# Properties predicted by machine learning for possibly hypothetical materials (not simulated directly)

MgCr₃(WO₄)₆ (R3, no. 146) | ML-r²SCAN+U | minimum lattice thermal conductivity 0.93 W m⁻¹ K⁻¹
La₂Ni₄Al₃Sn (P4̄m2, no. 115) | ML-DFT (r2SCAN) (remark: probably metallic, and in good metals electrons carry most of the heat) | minimum lattice thermal conductivity 0.665 W m⁻¹ K⁻¹
La2YAl6Ge4 (R-3m) | ML-DFT (r2SCAN) (remark: probably metallic, and in good metals electrons carry most of the heat) | minimum lattice thermal conductivity 0.829 W m⁻¹ K⁻¹
SrLaMgTaO6 (Pc) | ML-DFT (r2SCAN) | minimum lattice thermal conductivity 1.34 W m⁻¹ K⁻¹
CaAgAl₂ (P3̄1m, no. 162) | ML-DFT (r2SCAN) (remark: probably metallic, and in good metals electrons carry most of the heat) | minimum lattice thermal conductivity 0.83 W m⁻¹ K⁻¹
Sc₃Ti₅Ni₈ (Pm3̄m, no. 221) | ML-DFT (r2SCAN) (remark: probably metallic, and in good metals electrons carry most of the heat) | minimum lattice thermal conductivity 1.05 W m⁻¹ K⁻¹
Sb8Se3 (R-3m) | ML-r²SCAN+rVV10 (remark: probably metallic, and in good metals electrons carry most of the heat) | minimum lattice thermal conductivity 0.428 W m⁻¹ K⁻¹
Y₂Zn₂Cd₉Pd₁₅W (I4̄m2, no. 119) | ML-DFT (r2SCAN) (remark: probably metallic, and in good metals electrons carry most of the heat) | minimum lattice thermal conductivity 0.688 W m⁻¹ K⁻¹